Estimated by a model fitted to DFT

crystal & method & remark & result \\
\hline
HfMo$_{2}$(110) [Fd-3m] grown on SrO(100) [Fm-3m] & estimated r2SCAN+rVV10 & this method failed a lab check: work of separation & ideal work of separation (W$_{sep}$) 1.65 J m⁻² \\
F-43m ErAuSn(110) on P21/c La2SiO5(010) & estimated r2SCAN+rVV10 & - & ideal work of separation (W$_{sep}$) 1.45 J m⁻² \\
Cmcm YSi(001) on Fm-3m Al(111) & estimated r2SCAN+rVV10 & - & ideal work of separation (W$_{sep}$) 1.74 J m⁻² \\
YGe$_{3}$(010) [Cmcm] grown on NiTe$_{2}$(0001) [P-3m1] & estimated r2SCAN+rVV10 & - & ideal work of separation (W$_{sep}$) 1.79 J m⁻² \\
ThP(100) [Fm-3m] grown on LiCl(100) [Fm-3m] & estimated r2SCAN+rVV10 & this method failed a lab check: work of separation & ideal work of separation (W$_{sep}$) 0.46 J m⁻² \\
MnIr(101) [P4/mmm] grown on PtGe$_{2}$(110) [Pnnm] & estimated r2SCAN+rVV10 & - & ideal work of separation (W$_{sep}$) 2.73 J m⁻² \\
P4/mmm FePt(100) on P6222 TaGe2(10-11) & estimated r2SCAN+rVV10 & - & ideal work of separation (W$_{sep}$) 3.78 J m⁻² \\
Sr$_{2}$Nb$_{5}$O$_{9}$(001) [P4/mmm] grown on C(100) [Fd-3m] & estimated r2SCAN+rVV10 & this method failed a lab check: work of separation & ideal work of separation (W$_{sep}$) 3.28 J m⁻² \\
VNi$_{3}$(112) [I4/mmm] grown on ZnCN$_{2}$(110) [I-42d] & estimated r2SCAN+rVV10 & this method failed a lab check: work of separation & ideal work of separation (W$_{sep}$) 1.35 J m⁻² \\
P63/mmc Hf(0001) on Fm-3m Co2MnSn(111) & estimated r2SCAN+rVV10 & - & ideal work of separation (W$_{sep}$) 4.81 J m⁻² \\
SnO(001) covered by Mg(0001) & estimated r2SCAN+rVV10 & this method failed a lab check: a work of adhesion's change between two substrates & separation work 0.34 J m⁻² \\
Ta$_{2}$Ni(101) [I4/mcm] grown on RbTbS$_{2}$(10-14) [R-3m] & estimated r2SCAN+rVV10 & this method failed a lab check: work of separation & ideal work of separation (W$_{sep}$) 1.81 J m⁻² \\